Rough figures, taken from calculations and perturbed at random

approximate HSE06 run on 4H-SiC [P63mc], Ga_Si-V_C pair finished: binding energy (positive if they attract) (Fermi level at the valence band's top) = 1.71 eV
approximate HSE06 run on monoclinic HfO2 [P21/c], substitutional titanium on the hafnium sublattice beside a sulfur atom occupying an oxygen site finished: binding energy (positive if they attract) (S_O(+2) + Ti_Hf(0) → S_O–Ti_Hf(+2)) = 0.68 eV